Estimates for ideal, clean interfaces

Q: What does ML-predicted r2SCAN+rVV10 give for the P6/mmm YSi₂(10-11)/Pbca ZnAs(010) interface (remark: this method failed a lab check: work of separation)?
A: The ideal work of separation is 1.14 J/m^2.

Task: estimate the ML-predicted r2SCAN+rVV10 result for C2/m Nb2Se(100) on P-31c Ti3O(10-10).
Answer: ideal work of separation 2.5 J/m^2

Q: What does ML-predicted r2SCAN+rVV10 give for the P6₃/mmc Ti₃Al(0001)/P4/nmm PbClF(001) interface (remark: this method failed a lab check: work of separation)?
A: The ideal work of separation is 1.33 J/m^2.

Q: What does ML-predicted r2SCAN+rVV10 give for the P2₁/m TaS₃(10-2)/P-3m1 Sc₂C(0001) interface?
A: The ideal work of separation is 3.06 J/m^2.

Q: What does ML-predicted r2SCAN+rVV10 give for the Pm-3m BaMoO₃(110)/Pm-3n Mo₃Si(110) interface?
A: The ideal work of separation is 2.48 J/m^2.

Q: What does ML-predicted r2SCAN+rVV10 give for P6222 NbGe2(0001) on Pm-3m TmIn3(111)?
A: The ideal work of separation is 2.15 J/m^2.

Task: estimate the ML-predicted r2SCAN+rVV10 result for the R-3c TeO₃(0001)/P2₁2₁2₁ ZnO₂H₂(010) interface.
Answer: ideal work of separation 1.59 J/m^2

Task: estimate the ML-predicted r2SCAN+rVV10 result for the Im-3m Nb(110)/Pm-3m VTc(110) interface.
Answer: ideal work of separation 5 J/m^2

Q: What does ML-predicted r2SCAN+rVV10 give for P213 CoSi(100) on P4/nmm BaHBr(001) (remark: this method failed a lab check: work of separation)?
A: The ideal work of separation is 0.7 J/m^2.

Task: estimate the ML-predicted r2SCAN+rVV10 result for the Imm2 Cu₂GeTe₃(101)/Fm-3m PbSe(111) interface (remark: this method failed a lab check: work of separation).
Answer: ideal work of separation 0.44 J/m^2

Task: estimate the ML-predicted r2SCAN+rVV10 result for a Li(110) coating on rutile-structured GeO₂(110) (remark: this method failed a lab check: a work of adhesion's change between two substrates).
Answer: ideal work of separation 2.36 J/m^2

Task: estimate the ML-predicted r2SCAN+rVV10 result for C2/m CoGe(001) on Fd-3m LaRh2(100).
Answer: ideal work of separation 3.29 J/m^2

Task: estimate the ML-predicted r2SCAN+rVV10 result for the Pm-3m Po(100)/Fd-3m La₂Sn₂O₇(100) interface (remark: this method failed a lab check: work of separation).
Answer: ideal work of separation 0.47 J/m^2

Task: estimate the ML-predicted r2SCAN+rVV10 result for the Pnma PtGe(001)/Im-3m K(100) interface.
Answer: ideal work of separation 1.29 J/m^2

Task: estimate the ML-predicted r2SCAN+rVV10 result for Ir(001) on Ti-ended CaTiO3(010) (orthorhombic perovskite structure) (remark: this method failed a lab check: a work of adhesion's change between two substrates).
Answer: ideal work of separation 2.13 J/m^2

Q: What does ML-predicted r2SCAN+rVV10 give for the Cmcm VB(010)/Pbam Ru₅Si₃(010) interface?
A: The ideal work of separation is 5 J/m^2.